| Crystal | Functional | Remark | Energy of formation ΔE$_{f}$ [eV/atom] |
|---|---|---|---|
| non-crystalline Ge$_{63}$Te$_{37}$ (at.%) | ML-r2SCAN+rVV10 | a learned potential made the glass | 0.12 |
| non-crystalline (P$_{2}$O$_{5}$)$_{0.595}$(SnO$_{2}$)$_{0.198}$(SiO$_{2}$)$_{0.149}$(Al$_{2}$O$_{3}$)$_{0.058}$ | ML-r2SCAN+rVV10 | a learned potential made the glass | -2.34 |
| non-crystalline (Al$_{2}$O$_{3}$)$_{0.508}$(HfO$_{2}$)$_{0.333}$(Nb$_{2}$O$_{5}$)$_{0.158}$ | ML-r2SCAN+rVV10 | a learned potential made the glass | -3.25 |
| amorphous Co57C25P13Sc5 | ML-DFT (r2SCAN) | a learned potential made the glass | 0.02 |
| amorphous Ge16Se53Te31 | ML-r2SCAN+rVV10 | a learned potential made the glass | -0.04 |
| a-Co$_{63}$Al$_{26}$P$_{11}$ (at.%) | ML-DFT (r2SCAN) | a learned potential made the glass | -0.20 |
| non-crystalline (Al$_{2}$O$_{3}$)$_{0.339}$(La$_{2}$O$_{3}$)$_{0.314}$(HfO$_{2}$)$_{0.347}$ | ML-r2SCAN+rVV10 | a learned potential made the glass | -3.57 |
| amorphous Ge3Sn45Te52 | ML-r2SCAN+rVV10 | a learned potential made the glass | -0.07 |
| non-crystalline Ge$_{22}$Te$_{48}$Se$_{30}$ (at.%) | ML-r2SCAN+rVV10 | a learned potential made the glass | -0.03 |
| a-Co$_{66}$Ga$_{22}$P$_{12}$ (at.%) | ML-DFT (r2SCAN) | a learned potential made the glass | -0.09 |
| a-Co$_{71}$Ta$_{13}$P$_{16}$ (at.%) | ML-DFT (r2SCAN) | a learned potential made the glass | -0.13 |
| amorphous Sb38Ge10Se52 | ML-r2SCAN+rVV10 | a learned potential made the glass | -0.13 |
| non-crystalline (TeO$_{2}$)$_{0.64}$(GeO$_{2}$)$_{0.236}$(Nb$_{2}$O$_{5}$)$_{0.079}$(La$_{2}$O$_{3}$)$_{0.045}$ | ML-r2SCAN+rVV10 | a learned potential made the glass | -1.71 |
| non-crystalline Ge$_{35}$Sb$_{25}$Te$_{40}$ (at.%) | ML-r2SCAN+rVV10 | a learned potential made the glass | 0.08 |
| amorphous La52Bi24Al24 oxide | ML-r2SCAN+rVV10 | a learned potential made the glass | -3.03 |
| non-crystalline (SnO$_{2}$)$_{0.624}$(HfO$_{2}$)$_{0.301}$(In$_{2}$O$_{3}$)$_{0.075}$ | ML-r2SCAN+rVV10 | a learned potential made the glass | -2.30 |